Q: What does ML-r2SCAN give for LiCaP (Pnma)?
A: The splitting of the top two valence bands is 0.026 eV.

Q: What does ML-r²SCAN+rVV10 give for Cu6As18C3Cl3F5 (P1)?
A: The splitting of the top two valence bands is 0.029 eV.